Properties predicted by machine learning for materials that may not exist (not first-principles results):

Within ML-r²SCAN, Sc₃SnTe₂ (space group C2/c, #15) is found to have a shear elastic modulus of 39.0 GPa.

Zn₄SiSn₃As₆P₂ (space group C2, #5) was studied in ML-r²SCAN, where its shear elastic modulus equals 40.2 GPa.